ML estimates for real and hypothetical materials

We ran ML-r²SCAN on Y7ZnSi2Ge2 [P4/mmm] and found that its shear modulus is 43.0 GPa.
When amorphous Sn18Ba38As26Se18 is calculated with ML-r2SCAN+rVV10 (remark: a learned potential made the glass), the formation energy relative to the pure elements is -1.08 eV atom⁻¹.
We ran ML-r²SCAN on Ti$_2$IrIn [P4$_2$/nmc] and found that its estimated energy gap is 0.00 eV.
When C replacing O in Ba$_2$HfO$_4$ [I4/mmm] is calculated with ML-r2SCAN with HSE06 band edges (remark: further charges may be stable), the E(0/1−) - E$_{VBM}$ is 2.83 eV.
We ran ML-r2SCAN+rVV10 on a (102)-oriented surface of Li$_2$SbAlSe$_4$ [I$\bar{4}$] and found that its surface energy per unit area is 0.41 J m⁻².
We ran ML-r2SCAN+rVV10 on xenotime TbPO$_4$(110) covered by chalcopyrite CaGeN$_2$(101) (remark: this method failed a lab check) and found that its separation work is 1.11 J m⁻².
We ran ML-r²SCAN on NaPN$_2$ [I$\bar{4}$2d] and found that its average electron effective mass is 0.70 m_e.
When a (11$\bar{2}$0)-oriented surface of Y$_4$PdAg$_2$Ga [R$\bar{3}$m] is calculated with ML-r²SCAN, the electron work function is 3.43 eV.
We ran ML-r2SCAN with hybrid band edges on the interface between amorphous Si$_{0.5}$Y$_{0.5}$O$_{1.5}$N$_{0.17}$ and SiGe (remark: a learned potential made the glass; this method failed a lab check) and found that its band offset CBM(Si$_{0.5}$Y$_{0.5}$O$_{1.5}$N$_{0.17}$) − CBM(SiGe) is 2.53 eV.
We ran ML-r²SCAN on amorphous Al70La23Hf7 oxynitride with 13% N (remark: a learned potential made the glass) and found that its static relative permittivity is 13.7.
When FrBrF$_2$ [R$\bar{3}$m] is calculated with ML-r²SCAN (remark: without LO-TO splitting), the highest optical phonon frequency at Γ is 442 1/cm.
We ran ML-r2SCAN+rVV10 with HSE06 band edges on ML InSe contacted by Zn(0001) (remark: this method failed a lab check) and found that its n-SBH is 0.21 eV.